Surrogate-model predictions

We ran ML-predicted HSE06 on a Ca–Re defect pair (Ca_Ga–Re_Ga) in monoclinic gallia (remark: shallow levels aren't counted) and found that its charge-state transition level (2+/+) referenced to the VBM is 1.83 eV. When a Hf–Hf defect pair (Hf_Ca–Hf_Ca) in cubic calcium difluoride is calculated with surrogate HSE06 (remark: shallow levels aren't counted), the charge-state transition level (+/0) referenced to the VBM is 8.1 eV. We ran estimated HSE06 on a F–O defect pair (F_i–O_i) in α-quartz silicon dioxide (remark: shallow levels aren't counted) and found that its acceptor ionization energy (0/−) is 3.04 eV. We ran ML-predicted HSE06 on Ti on B's site next to Zn on B's site in cubic BAs (F-43m) (remark: shallow levels aren't counted) and found that its acceptor ionization energy (0/−) is 1.5 eV. When Br on As's site next to Hf on Ga's site in ZB GaAs is calculated with ML-estimated HSE06 (remark: shallow levels aren't counted), the charge-state transition level (+/−) referenced to the VBM is 1.28 eV. When a C–Si defect pair (C_O–Si_Al) in rhombohedral lanthanum aluminum oxide (R-3c, No. 167) is calculated with ML-HSE06 (remark: shallow levels aren't counted), the acceptor ionization energy (0/−) is 3.26 eV. When vanadium replacing Si paired with Y replacing C in zinc-blende carborundum is calculated with ML-estimated HSE06 (remark: shallow levels aren't counted), the charge-state transition level (2+/+) referenced to the VBM is 0.75 eV. When an O–O defect pair (O_Si–O_i) in elemental silicon (Si) is calculated with surrogate HSE06 (remark: shallow levels aren't counted), the charge-state transition level (+/0) referenced to the VBM is 0.39 eV. When a P–Re defect pair (P_N–Re_Al) in aluminium nitride (AlN) is calculated with estimated HSE06 (remark: shallow levels aren't counted), the charge-state transition level (2+/+) referenced to the VBM is 2.21 eV. When an Al–Cu defect pair (Al_Mg–Cu_Mg) in magnesia (MgO) is calculated with ML-HSE06 (remark: shallow levels aren't counted), the charge-state transition level (2+/+) referenced to the VBM is 0.77 eV. When a S–W defect pair (S_P–W_Ga) in gallium(III) phosphide (GaP) is calculated with ML-estimated HSE06 (remark: shallow levels aren't counted), the charge-state transition level (2+/+) referenced to the VBM is 0.92 eV. We ran estimated HSE06 on a La–W defect pair (La_Ge–W_Ge) in quartz-type germanium oxide (remark: shallow levels aren't counted) and found that its acceptor ionization energy (0/−) is 4.2 eV. When Na on Be's site next to interstitial H in wurtzite BeO (P63mc) is calculated with ML-estimated HSE06 (remark: shallow levels aren't counted), the charge-state transition level (0/2−) referenced to the VBM is 6.45 eV. When a Nb–Li defect pair (Nb_B–Li_i) in c-boron nitride is calculated with estimated HSE06 (remark: shallow levels aren't counted), the acceptor ionization energy (0/−) is 4.62 eV. We ran estimated HSE06 on a W–Li defect pair (W_C–Li_i) in carbon (C) (Fd-3m, No. 227) (remark: shallow levels aren't counted) and found that its charge-state transition level (2+/+) referenced to the VBM is 1.89 eV. When P on O's site next to Y on Zr's site in monoclinic ZrO2 (P21/c) is calculated with estimated HSE06 (remark: shallow levels aren't counted), the charge-state transition level (0/2−) referenced to the VBM is 2.8 eV. When a Si–Ta defect pair (Si_Sr–Ta_Sr) in tetragonal strontium titanium oxide (I4/mcm, No. 140) is calculated with ML-predicted HSE06 (remark: shallow levels aren't counted), the charge-state transition level (4+/3+) referenced to the VBM is 2.88 eV. When a N–Sc defect pair (N_O–Sc_Ti) in rutile titania is calculated with ML-HSE06 (remark: shallow levels aren't counted), the charge-state transition level (6+/4+) referenced to the VBM is 0.75 eV. When a C–Ni defect pair (C_P–Ni_i) in indium(III) phosphide (InP) is calculated with ML-HSE06 (remark: shallow levels aren't counted), the acceptor ionization energy (0/−) is 0.78 eV. We ran ML-HSE06 on a N–Sn defect pair (N_As–Sn_Al) in aluminium arsenide (AlAs) (remark: shallow levels aren't counted) and found that its charge-state transition level (+/0) referenced to the VBM is 1.74 eV. We ran estimated HSE06 on a Zn–Zr defect pair (Zn_Y–Zr_Y) in cubic yttrium(III) oxide (remark: shallow levels aren't counted) and found that its charge-state transition level (0/2−) referenced to the VBM is 5.12 eV. When B on Hf's site next to K on Hf's site in HfO2 (Pca21) is calculated with ML-estimated HSE06 (remark: shallow levels aren't counted), the charge-state transition level (4−/6−) referenced to the VBM is 6.08 eV. When a Hf–Na defect pair (Hf_Si–Na_i) in β-trisilicon tetranitride (P63/m, No. 176) is calculated with estimated HSE06 (remark: shallow levels aren't counted), the charge-state transition level (2−/3−) referenced to the VBM is 5.62 eV. When an In–H defect pair (In_La–H_i) in A-type lanthanum(III) oxide is calculated with estimated HSE06 (remark: shallow levels aren't counted), the charge-state transition level (+/−) referenced to the VBM is 3.38 eV.